Estimates, from a fitted model

For each compound: ML-estimated transverse sound velocity [km/s]; ML-estimated thermal conductivity κ [W/m·K]; ML-estimated bulk modulus [GPa]
Cr2Cu2HfSe9Sn2: 2.0, 1.0, 56
GeScTe3: 1.8, 1.5, 32
C2GeHf3: 3.3, 28, 200
IrKSi: 2.1, 15, 36
Ca2.99Mg0.01Fe1.82Al0.18Si3O12: 4.8, 6.9, 160
Ga0.15Ag0.85 [Fm-3m, no. 225]: 1.6, 120, 100
HoMo2W6: 2.5, 39, 250
Sr0.555Al1.99Co0.08Zn0.185Fe0.18O4: 3.6, 3.0, 120
As4Zn5: 2.4, 1.9, 64
Mg2.82Mn0.18Bi2: 1.6, 1.2, 39
Mg2.99Y0.01Sb1.4Bi0.6: 1.8, 1.2, 41
Cs2Ge3HgSe8: 1.4, 0.46, 18
ScBr3 (scandium bromide): 1.7, 1.7, 15
Li3HgI2Br3: 1.2, 0.58, 15
Ba2Cu2O13P2Si2: 3.0, 2.4, 71
RbNaZnS2: 2.3, 1.3, 31
Fe0.59LuRh0.41Sb: 2.2, 3.4, 110